ML-r2SCAN+U predicts that FeCr7O12 (space group Pm) has a G of 103 GPa.

ML-r2SCAN+U predicts that Bi2VF7 (space group P2_1/c) has a G of 25.0 GPa.

ML-r²SCAN predicts that Ca2Ag2Cu (space group Immm) has a G of 19.5 GPa.

ML-r²SCAN gives Y2PtZn2 (space group C2/m) a G of 23.7 GPa.

ML-r²SCAN gives SrNdCuS3 (space group P-1) a G of 30.8 GPa.

ML-r²SCAN gives Ti2VRu3 (space group P4/mmm) a G of 112 GPa.

ML-r²SCAN gives Ca2Pd6B (space group P3121) a G of 37.1 GPa.

ML-r2SCAN+U predicts that (NH4)2NaCrF6 (space group Fm-3m) has a G of 19.7 GPa.

ML-r²SCAN predicts that In2Sn4Ge2B4S15 (space group P2_1) has a G of 12.9 GPa.

ML-r²SCAN gives BeSi2As2 (space group I-4m2) a G of 61 GPa.

ML-r2SCAN+rVV10 predicts that Rb15Sc2As4Pt3 (space group P4mm) has a G of 4.58 GPa.

ML-r²SCAN gives Na4Mg(SCN)6 (space group P1) a G of 7.3 GPa.